A fitted model's guesses for known or invented materials (not first-principles results).

* triclinic SrZn2Ge2O7 (P-1), 300 K: ML-r²SCAN isotope-pure lattice thermal conductivity (LTC) 2.22 W/m-K
* triclinic Mn2Cr5SbO12 (P-1): ML-r2SCAN+U estimated Eg 1.70 eV
* (113)-oriented monoclinic LaNiGa surface (C2/m): ML-r2SCAN+rVV10 surface formation energy 1.22 J/m^2
* monoclinic La3Y13O24 (C2), 300 K: ML-r²SCAN isotope-pure lattice thermal conductivity (LTC) 8.0 W/m-K
* Bi (C2/m), dilute Ga solute: ML-r2SCAN+rVV10 solution energy E_sol (elemental solute reference) 0.42 eV
* MgS(100) (Fm-3m)/Ba2HfS4(001) (I4/mmm) stack: ML-r2SCAN+rVV10 with HSE06 band edges Ev(MgS) - Ev(Ba2HfS4) -0.21 eV
* orthorhombic Ba4MgHf3O11 (Pmmm): ML-r2SCAN+U and HSE06 electronic contribution to the dielectric constant 4.01
* triclinic KMgGaTe2Se (P-1): ML-r2SCAN+rVV10 E_form -0.98 eV per atom
* hexagonal Ru (ruthenium) (P63/mmc), Al at infinite dilution: ML-r²SCAN solution energy E_sol (elemental solute reference) -0.64 eV
* (10-11)-oriented rhombohedral Na2HgO2 surface (R-3m): ML-r²SCAN ionization potential 4.12 eV
* amorphous (SiO2)0.763(B2O3)0.156(ZrO2)0.081: ML-r2SCAN+rVV10 (remark: a learned potential made the glass) per-atom formation energy -2.91 eV per atom
* In0.1875Ga0.8125P/AlAs heterojunction, coherently strained to (001)-oriented InP: ML-HSE06+SOC (remark: this method failed a lab check) Ec(AlAs) - Ec(In0.1875Ga0.8125P) 0.12 eV
* SrSb2O6(11-20) (P-31m)/Cu2CdSiTe4(110) (I-42m) stack: ML-r2SCAN+rVV10 with HSE06 band edges Ev(SrSb2O6) - Ev(Cu2CdSiTe4) -3.59 eV
* monoclinic Cr2O2(BO3) (C2/c), (100) surface plane: ML-r²SCAN surface formation energy 1.15 J/m^2
* hexagonal In12Ni2Hg3Te10As (P-6m2): ML-PBEsol estimated Eg 0.00 eV
* Hf3Ru on a-ZrO2, interfacial oxygen 4.5 nm⁻²: ML-r²SCAN (remark: a learned potential made the glass; this method failed a lab check) WF_eff 3.58 eV